Estimated by a model fitted to DFT

{"formula": "monoclinic HfO2", "case": "complex of a Be atom occupying a Hf site and Na replacing a Hf atom", "xc": "ML-predicted HSE06", "binding energy, neutral complex from neutral partners [eV]": 1.81}